Surrogate-model predictions

SrHg(111) [Pm-3m]/SrGa4O7(100) [C2/c] interface by estimated r²SCAN+rVV10 (remark: this method failed a lab check: work of separation) → work of separation W_sep 2.92 J m-2
Ta3B2(100) [P4/mbm]/Y5Ge3(10-10) [P63/mcm] interface by estimated r²SCAN+rVV10 → work of separation W_sep 3.28 J m-2
WSi2(001) [I4/mmm]/Ni3P(110) [I-4] interface by estimated r²SCAN+rVV10 → work of separation W_sep 3.25 J m-2
TiPtGe(110) [F-43m]/Na2Se(110) [Fm-3m] interface by estimated r²SCAN+rVV10 → work of separation W_sep 1.17 J m-2